# Output of a DFT surrogate (not simulated directly)

[ML-r2SCAN with HSE06 band edges] AlGaN2(000-1) covered by Er3Si5 (remark: this method failed a lab check; 4f levels left out): electron barrier = 1.17 eV
[ML-r²SCAN] AlPt6Mn (space group #123): shear modulus = 87 GPa
[ML-r²SCAN] C9H14O5 (space group #4): static permittivity = 3.63
[ML-r²SCAN] AuCu2Ca5 (space group #140): plasma frequency = 2.95 eV
[ML-r2SCAN+rVV10] cubic KCl(100)/LiGaGe(110) (F-43m) interface (remark: this method failed a lab check): work of separation = 0.30 J/m²
[ML-r2SCAN+rVV10] amorphous Ta73In27 oxide (remark: a learned potential made the glass): formation energy = -2.79 eV/atom
[ML-r2SCAN+rVV10] a-Al0.67Si0.19Ba0.08Sr0.06O1.525 (remark: a learned potential made the glass): Young's modulus = 99 GPa
[an ML model of a learned potential] amorphous Ta8S7Se85: density = 4.16 g/cm³
[ML-r2SCAN+rVV10] GaAgO2 (space group #166), (01-111) face: ionization energy = 5.37 eV
[ML-r²SCAN] NiCaGe (space group #139): energy of formation = -0.55 eV/atom
[ML-r2SCAN with HSE06's shift] a-SiAlOxNy (Si:Al = 75:25, O:N = 50:50) (remark: a learned potential made the glass; this method failed a lab check): predicted Tauc gap = 5.20 eV
[ML-r²SCAN] Cu2TeS3 (space group Cc): shear modulus = 23.0 GPa
[ML-r2SCAN with HSE06 band edges] α-FeSi2 on CdS(000-1) (remark: this method failed a lab check): electron barrier = 0.37 eV
[an ML model of a learned potential] a-Ge0.42Si0.17S0.41: density = 3.05 g/cm³
[ML-r²SCAN] Al8Ru3 (space group #15): energy of formation = -0.63 eV/atom
[ML-r²SCAN] Pt alloyed with V (T = 750 K): free energy of segregation to grain boundaries = 0.01 eV